A fitted model's guesses for materials that may not exist (not simulated directly).

Calculations on single-layer GaSe on a VS₂ electrode with ML-r2SCAN+rVV10 yield a work per unit area to rigidly separate the interface of 0.3 J m-2.
Calculations on Si0.46875Ge0.5Sn0.03125/Si0.15625Ge0.84375 on Ge(001) with ML-HSE06 + SOC (remark: this method failed a lab check) yield a valence-band edge of Si₀.₄₆₈₇₅Ge₀.₅Sn₀.₀₃₁₂₅ above that of Si₀.₁₅₆₂₅Ge₀.₈₄₃₇₅ of -0.2 eV.
With ML-HSE06 + SOC, we obtain for InAs0.3125P0.6875/Al0.3125Ga0.6875As0.75Sb0.25 on In0.625Al0.375As(001) (remark: this method failed a lab check) a valence-band edge of InAs₀.₃₁₂₅P₀.₆₈₇₅ above that of Al₀.₃₁₂₅Ga₀.₆₈₇₅As₀.₇₅Sb₀.₂₅ of -0.4 eV.
Calculations on amorphous Ti58B26Zr16 oxide with ML-r2SCAN meta-GGA (remark: a learned potential made the glass) yield a static dielectric constant of 20.
Calculations on BaCo in contact with amorphous HfO₂ with ML-r2SCAN meta-GGA (remark: a learned potential made the glass) yield an unrelaxed Wad of 2.2 J m-2.
Calculations on GdTeGe₃ (Cmmm) with ML-r2SCAN meta-GGA yield a Drude plasma energy ħΩ_p of 3.6 eV.
With ML-r2SCAN with HSE06 band edges, we obtain for the point defect Na_K in K₂NaAs (P6₃/mmc) (at the defect's most favorable μ limit) (remark: further charges may be stable) a midgap formation energy of 0.0 eV.
Calculations on NaLaMgWO₆ (C2/m) with ML-r2SCAN meta-GGA yield a static dielectric constant κ of 24.